Estimates, from a fitted model

# ML-estimated lattice thermal conductivity [W/mK]; ML-estimated melting temperature T_m [K]; ML-estimated volume per atom V₀ [Å^3]; ML-estimated bulk modulus K [GPa]
potassium europium antimonide KEuSb, 0.97 1400 37.3 23.6
Cr2MnSe4, 4.73 1400 21.0 71
MoSi0.14Sb2Te0.86, 1.85 1300 23.7 91
gadolinium cobalt silicide Gd3Co2.15Si1.85, 4.57 1400 19.66 78
Ga2.2B0.8Ru, 4.18 1300 14.41 136
Mn0.96NdGeIr0.04 (P4/nmm, no. 129), 4.19 1600 20.9 77
terbium praseodymium iron antimonide Tb0.72Pr0.18Fe4Sb12, 1.15 1200 22.3 89
calcium magnesium zinc antimonide Ca5Mg10Zn6Sb14, 1.59 1200 26.3 43.5
Mg3Sb1.5Pd0.147Sc0.343S0.01, 1.37 1200 23.6 51
SrFeGa5, 2.22 1000 18.85 71
ZrCoGe, 8.4 1900 15.46 157
EuZn2Bi2 intermetallic, 1.92 1100 28.4 40.3
neodymium cadmium phosphide NdCd6P5, 1.95 1300 22.7 64
Al3GeSbTe7 (P-3m1, no. 164), 0.97 930 31.0 25.8
Mg3Sb1.5Bi0.49K0.0001Te0.0099, 0.79 1200 26.5 41.3
iron bismuth telluride FeBi2Te, 1.33 820 27.3 38.7